Datasheet — the Sc-Os-Zn compound Sc6OsZn2
ML-estimated heat conductivity ........ 2.60 W/(m K)
In contrast, PBrO3 has an ML-estimated enthalpy of formation from the elements of -1.4 eV/atom.
% the chromium vanadium oxide Cr0.1V1.9O3: ML-estimated heat of formation = -2.5 eV/atom
# room-temperature ML-estimated average volume per atom for Re2CaH8O12
value = '11.7 Å³ per atom'
Similarly, the ML-estimated energy gap of Pnma BaTm2O4 is 5.60 eV.
As discussed, the ML-estimated characteristic Debye temperature of TbPd2Al is 266 K.
palladium monochloride, ML-estimated low-frequency dielectric constant: 7.6 (RT)
Product: bromine pentoxide
ML-estimated formation enthalpy: 0.27 eV/atom